| crystal | space group | case | functional | remark | result |
|---|---|---|---|---|---|
| Sr5La5LiMn4O20 | P1 | - | ML-r2SCAN, quasi-harmonic to first order | - | average linear CTE at room temperature (r2SCAN) 11.6 10⁻⁶/K |
| YGa6 on top of boron arsenide (001) | - | - | ML-r2SCAN | - | interfacial energy per unit area (γ_int) 0.11 J/m^2 |
| NaPd6Zn2 | P42/mnm | (001) slab | ML-r2SCAN | - | electron work function 3.48 eV |
| Pb5BeAl6S15 | Ama2 | - | ML-r2SCAN | - | hole eff. mass 2.24 mₑ |
| Ti5C4N | C2/m | - | ML-r2SCAN | - | predicted band gap 0.00 eV |
| K3MoO5 | P3m1 | (0001) slab | ML-r2SCAN+U | - | valence band maximum below the vacuum level 4.44 eV |
| BaPt3B | P-6m2 | - | ML-r2SCAN | - | free-carrier plasma frequency 3.90 eV |
| ordered Mg2Al0.5Ga0.5Pt2 | Immm | - | ML-r2SCAN | - | free-carrier plasma frequency 5.59 eV |
| SrZn2(AsS4)2 | P21/c | As on Zn's site, in the growth that favours it most | ML-r2SCAN with HSE06 band edges | further charges may be stable | defect formation enthalpy with the Fermi energy at midgap 1.00 eV |
| TiIr2Al3 | P31 | - | ML-r2SCAN | - | free-carrier plasma frequency 1.96 eV |
| P63/mmc dihafnium sulfide (10-10)/Pnma Sr3SiO(100) interface | - | - | ML-r2SCAN+rVV10 with HSE06 band edges | this method failed a lab check | n-type barrier height 0.74 eV |
| Ca3Ir14N5 | P6322 | - | ML-PBEsol+SOC | - | resistivity ρ at 300 K 68 μΩ-cm |
| Ti4CuGaC2 | P-31c | - | ML-r2SCAN | - | predicted band gap 0.00 eV |
| LaSc2Zn | P4/mmm | - | ML-r2SCAN | - | predicted band gap 0.00 eV |
| Y2AlP3 | Cmc21 | (100) slab | ML-r2SCAN | - | valence band maximum below the vacuum level 4.79 eV |
| Pnma SrCaGe(001) covered by P63mc zinc oxide (10-10), fit 2 | - | - | ML-r2SCAN+rVV10 | this method failed a lab check | separation work 1.70 J/m^2 |
| Sr3Co3Bi4Te3Rh2 | Pm | - | ML-r2SCAN+rVV10 | - | formation energy from the elements -0.57 eV per atom |
| Ge3Te | I-4 | (110) slab | an ML model of the study of adsorption in HSE06 (starting from r2SCAN's structures) | - | E_ad of N using HSE06 0.87 eV |
| CdAl2SiO6 | C2 | (100) slab | ML-r2SCAN | - | surface energy γ 1.31 J/m^2 |
| amorphous Si56Sc29Mg12Ta3 oxide | - | - | ML-r2SCAN | a learned potential made the glass | predicted E_g including tail states 4.27 eV |
| amorphous Si46Al31Cu23 oxynitride with 28% N | - | - | ML-r2SCAN+rVV10 | a learned potential made the glass | gravimetric density 3.24 g cm⁻³ |
| In0.5625Al0.3125Ga0.125P/GaAsSb (Sb fraction 0.1875) heterostructure (substrate: GaAs(001)) | - | - | ML-HSE06+SOC | this method failed a lab check | band offset CBM(GaAs0.8125Sb0.1875) − CBM(In0.5625Al0.3125Ga0.125P) -0.30 eV |
| La2Ru3RhSi4 | P-4m2 | - | ML-r2SCAN | - | free-carrier plasma frequency 3.90 eV |
| C12H12N2O2S | P-1 | (001) slab, from the bulk band edges | ML-r2SCAN | - | valence band maximum below the vacuum level 5.32 eV |